| formula | method | remark | valence band lineup (first layer measured from the second layer) [eV] |
|---|---|---|---|
| β-Al1.25In0.5Ga0.25O3/β-Al0.25In0.25Ga1.5O3 on β-Al1.25Ga0.75O3(−201) | an ML model of a dielectric-dependent hybrid + SOC | this method failed a lab check | 0.00 |
| BaZr0.75Ti0.25O3–K0.5Ag0.5TaO3 heterointerface on La0.5Y0.5ScO3(001) | an ML model of a dielectric-dependent hybrid + SOC | this method failed a lab check | -0.36 |